crystal & method & specific interface energy γ$_i$ [J/m^2] \\
\hline
iron/zinc oxide (10-10) Schottky contact & ML-r2SCAN meta-GGA & 3.55 \\